trigonal Ca3Sn3YS8 in P-31m, No. 162 by ML-r2SCAN+rVV10 => plasma frequency ω_p 1.82 eV
orthorhombic Sc5RuAl2 in Pbam, No. 55 by ML-r²SCAN => plasma frequency ω_p 2.18 eV
triclinic MgAg5Cu4 in P-1, No. 2 by ML-r2SCAN, from the Fermi surface => mean plasma frequency 7.86 eV
rhombohedral Zr2NbMn9 in R-3m, No. 166 by ML-r²SCAN => plasma frequency ω_p 1.38 eV
MgZn4Ga4 in I4/mmm by ML-r²SCAN => plasma frequency ω_p 9.43 eV
Hf9Ta14In7Co7Si in P4/mmm by ML-r²SCAN => plasma frequency ω_p 2.33 eV
tetragonal AgGa8 in I4/mmm, No. 139 by ML-r²SCAN => plasma frequency ω_p 9.42 eV
monoclinic La8Ni2V in C2/m, No. 12 by ML-r²SCAN => plasma frequency ω_p 1.96 eV
triclinic Zr8GaAsIr4Pd2 in P-1, No. 2 by ML-r²SCAN => plasma frequency ω_p 2.36 eV
tetragonal V2Ir9Ru in P4/mmm, No. 123 by ML-r²SCAN => plasma frequency ω_p 5.40 eV
orthorhombic Ni14Pt2Se21O3 in Amm2, No. 38 by ML-r²SCAN => plasma frequency ω_p 1.76 eV
ZrNbPt6 in P4/mmm by ML-r²SCAN => plasma frequency ω_p 3.01 eV